Estimated by a model fitted to DFT

Task: estimate the estimated hybrid DFT (HSE06) result for the Sn_C–S_Si complex in 4H-silicon carbide (remark: shallow levels aren't counted).
Answer: transition level above valence band (+2/+1) 1.85 eV

Task: estimate the estimated hybrid DFT (HSE06) result for the K_i–Ag_Ga complex in monoclinic gallium oxide.
Answer: binding energy (positive if they attract) (Ag_Ga(+1) + K_i(+1) → Ag_Ga–K_i(+2)) 0.09 eV

Q: What does estimated hybrid DFT (HSE06) give for the complex formed by vanadium at an interstitial site and a substitutional phosphorus impurity at the hafnium site in monoclinic hafnium oxide in P21/c, No. 14?
A: The binding energy (positive if they attract) (P_Hf(-1) + vanadium_i(+1) → P_Hf–vanadium_i(0)) is 2.12 eV.

Task: estimate the ML-estimated hybrid DFT (HSE06) result for B on Hf's site next to a vacancy of Hf in HfZrO4 in Pc (an ordered alloy) (remark: shallow levels aren't counted).
Answer: transition level below conduction band (0/-1) 4.31 eV